Estimates, from a fitted model

Columns: ML-estimated atomic volume [Å³]; ML-estimated Debye temperature [K]; ML-estimated thermal conductivity [W/m·K]; ML-estimated ΔH_f [eV/atom]; ML-estimated bulk modulus [GPa]
CuNa₃PHBrO₅ 13.50 345 1.80 -1.91 41.5
GdAlP₄ 19.65 392 3.19 -0.83 75
GdC₄NO₉ 14.96 305 2.93 -1.64 39.9
Sr₀.₄₇₅Ca₀.₀₂₅La₀.₅Fe₀.₄N₀.₆O₃ 12.58 386 2.16 -2.24 104
Cu₂Mg₄CaN₄ 13.16 529 4.33 -0.75 98
Fe₁₀AgRbH₁₀ 9.75 398 8.6 0.01 86
AlBaCl₅ 28.6 198 0.84 -2.39 19.3
Ir₂K₃O₇F₂ 15.95 225 1.94 -1.41 27.7
Rb2MnO2 20.3 229 1.50 -1.66 39.1
Y₄K₃As₃H₆O₁₈ 12.72 392 1.72 -2.32 60
Ni2Y3Si3 (Cmcm) 18.39 421 11.5 -0.87 105
Ge₀.₉₅Cr₀.₀₅Te 27.1 215 1.65 -0.18 37.2
ZnCsAsSe₃ 30.7 152 0.61 -0.76 17.2
Ni₃SO₆ 10.57 513 5.4 -1.41 117
WMgNdCsS₆ 26.1 206 0.87 -1.44 30.0
IrNiBa₃O₆ 15.40 286 1.83 -2.19 108
KRbSiF₆ 15.66 239 1.37 -3.39 21.5
GdLa₂ 35.6 151 7.9 -0.05 30.0
Pd₄Tb₃Ge₄ 18.56 287 8.3 -0.96 118
La₄Ca₄GeSe₁₂ 26.4 239 0.81 -2.00 53
Bi₂Ag 27.0 131 14.4 0.04 56
Eu₂B₄S₁₃ 20.2 253 2.57 -0.90 29.8
NiSr₂BrO₃ 16.17 308 2.25 -2.34 75
V₄K₁₁NaO₁₆ 17.49 310 1.32 -2.34 35.2
Ca₂KSi₆O₁₅ 13.48 540 1.96 -3.22 77
Lu0.7Ti0.3VO3 10.97 475 4.05 -3.15 180
MoK₂Se₈ 28.3 158 0.77 -0.60 16.2
EuKRb₂Br₆ 39.0 125 0.87 -2.03 14.2
V₄HgN₃Cl₃ 15.26 299 4.23 -1.11 69
CsC₂AuF₈ 16.45 145 0.82 -1.88 11.3
CuCr₄Pr₂CsO₁₆ 15.64 305 1.71 -2.20 52
Sb₂SeI₂O₁₁ 15.13 260 2.04 -0.97 41.0